Please note that all values here are machine-learned estimates of the indicated method's results, not actual calculations or measurements. Some random noise has been added.

With surrogate r2SCAN meta-GGA, the dopant segregation energy (positive if the dopant prefers the semiconductor interior to every interface site) for calcium digermanide (CaSi2 type) on silicon(111) with O at an interstitial site at the interface (remark: an idealized interface) is -2.77 eV.
With exchange and correlation described by surrogate HSE06 hybrid DFT, the binding energy of the complex for neutral defects (> 0 is attractive) for Re on Si's site next to interstitial vanadium in diamond cubic Si (Fd-3m) is 2.2 eV.
Checked the surrogate HSE06 hybrid DFT E_bind (positive if bound) for neutral pair from neutral constituents for the complex formed by a Si vacancy defect and As replacing Ge in zinc-blende SiGe (F4̄3m, ordered arrangement of the alloy atoms) and got about 1.5 eV.
In surrogate r2SCAN meta-GGA, the interfacial segregation energy (energy at the preferred interface site, taking the semiconductor interior as zero) associated with an interstitial Al atom at the interface of a-La₀.₉Ga₀.₁O₁.₅ on SiGe(001) (remark: an idealized interface; a learned potential made the glass) is -4.35 eV.
At the surrogate r2SCAN meta-GGA level, the interfacial segregation energy for interstitial Mn at the interface of MoIr on SiGe(001) (remark: an idealized interface) is about -2.7 eV.
For P substituting for Si at the boundary between silicon(111) and a film of ScNiSi (remark: an idealized interface), we find the surrogate r2SCAN meta-GGA segregation energy (energy change on moving the dopant from inside the semiconductor to its most stable interface site) to be about -2.0 eV.
Checked the surrogate r²SCAN+rVV10 relaxed work of separation for hafnium carbide (110) coated with aluminum(111), with a sheet density of 1.0e15 Mg atoms per cm² at the boundary (remark: this method has passed no lab check, and failed one on pairs that react) and got about 1.9 J m⁻².
Evaluating the dopant segregation energy (best interface site relative to the semiconductor interior, negative if the interface is preferred) for an extra B atom between lattice sites at the buried interface of Ti₃Ir-covered silicon(110) (remark: an idealized interface) with surrogate r2SCAN meta-GGA gives -4.33 eV.
At the surrogate r²SCAN+rVV10 level, the work of separation (relaxed separated slabs minus the joined interface, per unit area, with the impurity on its preferred side) for palladium(001) on corundum-type alumina(112̄0) with 12.6 Mg atoms per square nanometre between them (remark: this method failed a lab check: a work of adhesion's change between two substrates) is about 1.84 J m⁻².
For the interface segregation energy of the Bi_Si substitutional defect at the interface of CuZn (relaxed from COD 9008814) on silicon(111) (remark: an idealized interface), surrogate r2SCAN meta-GGA yields -1.25 eV.
Evaluating the pair binding energy (neutral pair from neutral constituents, > 0 is attractive) for a vacancy of B next to Mn on B's site in cubic BAs (F-43m) with surrogate HSE06 hybrid DFT gives 1.5 eV.
The interfacial work of separation (both surfaces relaxed, impurity retained by the one that binds it more strongly) that surrogate r²SCAN+rVV10 assigns to a film of ruthenium(0001) on lead(II) oxide (001) with 5.3e14 Cl atoms per square centimetre at the interface (remark: this method failed a lab check: a work of adhesion's change between two substrates) is about 0.6 J m⁻².
The binding energy (positive if they attract) (between neutral defects) for Sc on Si's site next to Y on Si's site in zinc-blende SiGe (F-43m, an ordered alloy), according to surrogate HSE06 hybrid DFT, is 1.4 eV.
With the surrogate r2SCAN meta-GGA functional, the work of adhesion (energy per area to part the interface into relaxed surfaces, leaving the impurity where the energy is lower) for zinc metatitanate (0001) covered first with an amount of Mn equivalent to 0.54 ML and then with iridium(111) (remark: not checked against measurements) works out to 2.34 J m⁻².
In the surrogate r2SCAN meta-GGA description of the vanadium interstitial at the boundary between silicon(110) and a film of Zr₃Au (relaxed from COD 1510331) (remark: an idealized interface), the solute segregation energy (energy with the dopant at its preferred interface site less that with it in the semiconductor) is about -2.37 eV.
